Estimated by a model fitted to DFT

With ML-estimated r²SCAN+rVV10, we obtain for rhombohedral InF₃(101̄4) covered by cubic ScB₁₂(110) (remark: this method failed a lab check: work of separation) a work of separation of 3.11 J/m².
With ML-estimated r²SCAN+rVV10, we obtain for cubic TiC(100) covered by β-Mo₂N(001) a work of separation of 4.8 J/m².
Calculations on WC-type MoP(101̄1) covered by monoclinic Sr₂Ru₃O₁₀(100) with ML-estimated r²SCAN+rVV10 yield a work of separation of 2.1 J/m².
Calculations on cubic Sc₂O₃(100) covered by rock-salt InTe(100) with ML-estimated r²SCAN+rVV10 (remark: this method failed a lab check: work of separation) yield a work of separation of 0.85 J/m².
Calculations on tetragonal FePt(100) covered by C40 TaGe₂(101̄1) with ML-estimated r²SCAN+rVV10 yield a work of separation of 3.87 J/m².
Calculations on Im-3m Li(110) on Pm-3m TiRu(100) with ML-estimated r²SCAN+rVV10 yield a work of separation of 2.64 J/m².
Calculations on Fm-3m NdS(100) on I4/mcm RbN3(001) with ML-estimated r²SCAN+rVV10 (remark: this method failed a lab check: work of separation) yield a work of separation of 0.68 J/m².
With ML-estimated r²SCAN+rVV10, we obtain for orthorhombic Ru₂Si(001) covered by orthorhombic Ag₃Sn(100) a work of separation of 2.45 J/m².